# Learned estimates of DFT results for possibly hypothetical materials (not calculations)

[ML-r2SCAN+rVV10] BaCa6Sb6Sr2 (P-1), at 300 K: monoisotopic lattice thermal conductivity = 1.3 W/(m K)
[ML-r2SCAN+rVV10 with HSE06 band edges] PtSe2(0001) (P-3m1)/Ba3P2O8(0001) (R-3m) Schottky contact (remark: this method failed a lab check): electron barrier height = 5.6 eV
[ML-DFT (r2SCAN)] O24Pb8TcZr7 (R3): E_f = -2.5 eV per atom
[ML-DFT (r2SCAN)] Tc5As3 (I4/mcm), (321) surface: work function = 4.6 eV
[ML-DFT (r2SCAN)] non-crystalline 50.9SiO2–21.2Al2O3–27.9HfO2 (mol%) (remark: a learned potential made the glass): energy of formation per atom = -3.0 eV per atom
[ML-DFT (r2SCAN)] B4LuY (Pbam): plasma frequency ω_p = 3.8 eV
[ML-DFT (r2SCAN)] HfS3Sr (Pnma), (100) face: ionization potential = 6.4 eV
[ML-hybrid DFT (HSE06)] AgFeS2 (Pna21): ε_∞ = 7.7